{"compound": "junction between Ga0.125In0.875As and Ga0.625Al0.375Sb, pseudomorphic on InP(001)", "method": "ML-HSE06+SOC", "remark": "this method failed a lab check", "valence band offset of the first layer with respect to the second layer [eV]": -0.6}
{"compound": "antifluorite Be2C (111) on top of cubic ZnSe (110)", "method": "ML-r2SCAN+rVV10 with HSE06 band edges", "valence band offset of the film with respect to the substrate [eV]": 1.4}
{"compound": "orthorhombic K3NaCd4As4O16", "space_group": "Pnma", "method": "ML-DFT (r2SCAN)", "electronic dielectric constant": 3.0}
{"compound": "rhombohedral TiV2MoO6", "space_group": "R3", "method": "ML-r2SCAN+U and HSE06", "static εr": 20}
{"compound": "largely disordered AlIr/a-HfSiO4 gate stack, with 2 O/nm² at the interface", "method": "ML-DFT (r2SCAN)", "remark": "a learned potential made the glass", "unrelaxed work of separation [J/m2]": 2.5}
{"compound": "RuW/a-HfO2 gate stack, with 7 O/nm² at the interface", "method": "ML-DFT (r2SCAN)", "remark": "a learned potential made the glass; this method failed a lab check", "effective work function [eV]": 4.9}
{"compound": "monoclinic K6Mg9Cr2Br30", "space_group": "P2_1/c", "method": "ML-r2SCAN+rVV10", "hole eff. mass [m₀]": 11}
{"compound": "monolayer Bi2Te3 on Pt(111)", "method": "ML-r2SCAN+rVV10 with HSE06 band edges", "remark": "this method failed a lab check", "electron barrier height [eV]": -0.5}